ML-r²SCAN predicts that paired Pd-on-P and P-on-Pd antisites in Pd2BaP2 in P4/mmm, #123 (charge: 0) has an E_f (close antisite pair) of 1.79 eV.

ML-r²SCAN+rVV10 gives B and Be on each other's sites in LiBe2BS4 in I-4 (charge: 0) an E_f (close antisite pair) of 0.94 eV.

ML-r²SCAN gives paired Na-on-N and N-on-Na antisites in TaNaN2 in P2/c, #13 (charge: 0) an E_f (close antisite pair) of 7.27 eV.

ML-r²SCAN predicts that paired Sr-on-Ga and Ga-on-Sr antisites in Ga4SrO7 in P6_3/m, #176 (charge: 0) has an E_f (close antisite pair) of 4.63 eV.

ML-r²SCAN predicts that paired Se-on-Sb and Sb-on-Se antisites in BiSbSeS2 in Pnma, #62 (charge: 0) has an E_f (close antisite pair) of 1.94 eV.

ML-r²SCAN gives paired Ag-on-F and F-on-Ag antisites in AgCaF3 in Cmmm, #65 (charge: 0) an E_f (close antisite pair) of 2.86 eV.

ML-r²SCAN+rVV10 gives paired Pb-on-Sn and Sn-on-Pb antisites in SnPb7Te8 in Fm-3m, #225 (charge: 0) an E_f (close antisite pair) of -0.03 eV.

ML-r²SCAN gives paired Ba-on-Zn and Zn-on-Ba antisites in ZnBaSi in Pnma, #62 (charge: 0) an E_f (close antisite pair) of 2.82 eV.

ML-r²SCAN+rVV10 predicts that Sb and Ag on each other's sites in AgSb in Cmcm (charge: 0) has an E_f (close antisite pair) of 0.94 eV.

ML-r²SCAN gives paired In-on-Y and Y-on-In antisites in InY3O6 in R-3, #148 (charge: 0) an E_f (close antisite pair) of 0.55 eV.

ML-r²SCAN+U predicts that paired Ni-on-Zr and Zr-on-Ni antisites in ZrNiF6 in R-3, #148 (charge: 0) has an E_f (close antisite pair) of 2.24 eV.

ML-r²SCAN gives paired Be-on-Co and Co-on-Be antisites in Be16Co5 in Pmma, #51 (charge: 0) an E_f (close antisite pair) of 0.33 eV.

ML-r²SCAN predicts that paired In-on-Ga and Ga-on-In antisites in ordered Ga0.875In0.125As in F-43m, #216 (charge: 0) has an E_f (close antisite pair) of -0.10 eV.

ML-r²SCAN gives N and O on each other's sites in Ba2PO3N in Pnma (charge: 0) an E_f (close antisite pair) of 0.40 eV.

ML-r²SCAN predicts that Be and Sr on each other's sites in Sr2BeWO6 in I4122 (charge: 0) has an E_f (close antisite pair) of 4.65 eV.

ML-r²SCAN gives paired H-on-Ni and Ni-on-H antisites in NiH2 in P6_3/mmc, #194 (charge: 0) an E_f (close antisite pair) of 2.71 eV.

ML-r²SCAN predicts that Pd and Si on each other's sites in Pd3Si2 in P4/mbm (charge: 0) has an E_f (close antisite pair) of 1.78 eV.

ML-r²SCAN+rVV10 gives P and Se on each other's sites in Cu2PSe10 in P21212 (charge: 0) an E_f (close antisite pair) of 1.79 eV.

ML-r²SCAN+rVV10 gives paired Y-on-S and S-on-Y antisites in TlYSeS in P6_3/mmc, #194 (charge: 0) an E_f (close antisite pair) of 8.40 eV.

ML-r²SCAN predicts that paired Cd-on-Sr and Sr-on-Cd antisites in double perovskite CdSr2TeO6 (charge: 0) has an E_f (close antisite pair) of 1.56 eV.

ML-r²SCAN predicts that Si and Pt on each other's sites in SiPt2 in Immm (charge: 0) has an E_f (close antisite pair) of 2.90 eV.

ML-r²SCAN gives paired Nb-on-Zn and Zn-on-Nb antisites in ZnNb2 in I4/mmm, #139 (charge: 0) an E_f (close antisite pair) of 1.07 eV.

ML-r²SCAN predicts that paired Al-on-P and P-on-Al antisites in AlMgLiP2 in I-4, #82 (charge: 0) has an E_f (close antisite pair) of 3.90 eV.

ML-r²SCAN predicts that Ag and Al on each other's sites in Pd6AgAl in P4/mmm (charge: 0) has an E_f (close antisite pair) of -0.11 eV.

ML-r²SCAN gives paired Rh-on-Hf and Hf-on-Rh antisites in InRhHf in P-62m, #189 (charge: 0) an E_f (close antisite pair) of 2.23 eV.

ML-r²SCAN gives Fe and In on each other's sites in Fe3In in Pmmn (charge: 0) an E_f (close antisite pair) of 0.90 eV.

ML-r²SCAN predicts that paired Ge-on-Fe and Fe-on-Ge antisites in Fe3GeC in I4/mcm, #140 (charge: 0) has an E_f (close antisite pair) of 2.98 eV.

ML-r²SCAN predicts that paired Ge-on-V and V-on-Ge antisites in VGe2 in Cmcm, #63 (charge: 0) has an E_f (close antisite pair) of 3.10 eV.

ML-r²SCAN gives Fe and Te on each other's sites in Fe3Te in Pmmn (charge: 0) an E_f (close antisite pair) of 2.22 eV.

ML-r²SCAN predicts that La and P on each other's sites in LaP in F-43m (charge: 0) has an E_f (close antisite pair) of 5.45 eV.

ML-r²SCAN gives paired Ti-on-Mo and Mo-on-Ti antisites in MoTaTi in Cm, #8 (charge: 0) an E_f (close antisite pair) of -0.11 eV.

ML-r²SCAN predicts that paired V-on-B and B-on-V antisites in V5B4 in P4/m, #83 (charge: 0) has an E_f (close antisite pair) of 5.24 eV.